Approximate values from a learned model for real and hypothetical materials (not simulated directly):

| Formula | Space group | Functional | Formation energy from the elements [eV atom⁻¹] |
|---|---|---|---|
| monoclinic Sc₄BI₂Cl₃ | C2/m, #12 | ML-r2SCAN meta-GGA | -1.61 |
| monoclinic MgSrO₂ | P2₁, #4 | ML-r2SCAN meta-GGA | -2.87 |